Compound & Space group & System & Method & Result \\
\hline
Ba7Ca5Mo4N16 & P21 & - & ML-r2SCAN & hole effective mass 10 m_0 \\
Sr3BaSi2O8 & No. 4 & - & ML-r2SCAN & hole effective mass 8 m_0 \\
SbVF6 & No. 2 & - & ML-r2SCAN+U & hole effective mass 6 m_0 \\
Sm3Ba3NaSi6O20 & No. 40 & - & ML-r2SCAN & hole effective mass 14 m_0 \\
GaAlTiMgN4 & No. 2 & - & ML-r2SCAN+rVV10, without spin-orbit coupling, averaged at 300 K, over all directions & average effective mass of holes 2.0 m_0 \\
In2BiO5 & No. 1 & - & ML-r2SCAN+rVV10 & hole effective mass 5 m_0 \\
Ga2CaSe4 & No. 82 & - & ML-r2SCAN+rVV10 & hole effective mass 1.1 m_0 \\
MgSnF6 & P-1 & - & ML-r2SCAN & hole effective mass 10 m_0 \\
H7AuS16 & No. 76 & - & ML-r2SCAN+rVV10 & hole effective mass 5 m_0 \\
SnPt2O6 & No. 12 & - & ML-r2SCAN+rVV10 & hole effective mass 2.6 m_0 \\
C13H12N4O2S2 & P-1 & - & ML-r2SCAN & hole effective mass 8 m_0 \\
PdTl4P2S8 & No. 2 & - & ML-r2SCAN & hole effective mass 1.9 m_0 \\
MoCuCd2O6 & No. 31 & - & ML-r2SCAN & hole effective mass 6 m_0 \\
In2Al2Se3S2 & No. 146 & - & ML-r2SCAN & hole effective mass 1.3 m_0 \\
BaGeTe3 & No. 14 & - & ML-r2SCAN+rVV10 & hole effective mass 0.7 m_0 \\
Hf7Ba16GeO32 & No. 123 & - & ML-r2SCAN & hole effective mass 2.8 m_0 \\
PdSi23O48 & C2 & - & ML-r2SCAN & hole effective mass 15 m_0 \\
MgSiAs2 & No. 33 & carriers: holes & ML-HSE06 with spin-orbit coupling where it matters, averaged at 300 K, over all directions & HSE06 mean hole effective mass mh* 0.5 m_0 \\
C7H7CuNO6 & No. 15 & - & ML-r2SCAN+rVV10 & hole effective mass 17 m_0 \\
AgAlBe3GeAs2Se2 & No. 5 & - & ML-r2SCAN+rVV10 & hole effective mass 0.4 m_0 \\
Sr4AsNTe & No. 63 & - & ML-r2SCAN+rVV10 & hole effective mass 0.6 m_0 \\
IrAgS2 & No. 160 & - & ML-r2SCAN & hole effective mass 1.1 m_0 \\
La3WO9Al & No. 173 & - & ML-r2SCAN & hole effective mass 6 m_0 \\
C22H10O4 & No. 87 & - & ML-r2SCAN & hole effective mass 5 m_0 \\